Estimates for ideal, clean interfaces

With ML-estimated r2SCAN+rVV10, we obtain for Im-3m Na(100) on Fm-3m BaSe(100) (remark: this method failed a lab check: work of separation) a work of separation of 0.29 J/m^2.
Calculations on a tetragonal Zr2Ni(101)/monoclinic barium bismuthate (010) junction with ML-estimated r2SCAN+rVV10 (remark: this method failed a lab check: work of separation) yield a work of separation of 4.34 J/m^2.
Calculations on a cubic FeNi3(111)/α2-Ti3Al(0001) junction with ML-estimated r2SCAN+rVV10 yield a work of separation of 4.87 J/m^2.
Calculations on a cubic ZrIr3(100)/rhombohedral aluminum carbide (0001) junction with ML-estimated r2SCAN+rVV10 (remark: this method failed a lab check: work of separation) yield a work of separation of 3.22 J/m^2.
With ML-estimated r2SCAN+rVV10, we obtain for the scandium(0001)/lanthanum aluminate (11−20) (rhombohedral perovskite structure) interface (remark: this method failed a lab check: a work of adhesion's change between two substrates) a work of separation of 2.49 J/m^2.
With ML-estimated r2SCAN+rVV10, we obtain for the yttrium(0001)/zinc metatitanate (0001) (ilmenite structure) interface (remark: this method failed a lab check: a work of adhesion's change between two substrates) a work of separation of 2.78 J/m^2.
With ML-estimated r2SCAN+rVV10, we obtain for the chromium(110)/C-terminated Ti3AlC(001) (antiperovskite structure) interface (remark: this method has passed no lab check, and failed one on pairs that react) a work of separation of 3.64 J/m^2.
Calculations on a fcc aluminum(110)/tetragonal digallium pentatelluride (100) junction with ML-estimated r2SCAN+rVV10 (remark: this method failed a lab check: work of separation) yield a work of separation of 0.79 J/m^2.
With ML-estimated r2SCAN+rVV10, we obtain for Fm-3m ThGe(100) on Fm-3m Xe(111) (remark: this method failed a lab check: work of separation) a work of separation of 0.16 J/m^2.
Calculations on Fddd TiSi2(001) on Pm-3m SmRh(100) with ML-estimated r2SCAN+rVV10 yield a work of separation of 4.16 J/m^2.
Calculations on an orthorhombic chrome carbide (101)/ε-GaSe(0001) junction with ML-estimated r2SCAN+rVV10 (remark: this method failed a lab check: work of separation) yield a work of separation of 0.83 J/m^2.
With ML-estimated r2SCAN+rVV10, we obtain for a trigonal Ti3O(0001)/hexagonal LaGa2(0001) junction a work of separation of 3.45 J/m^2.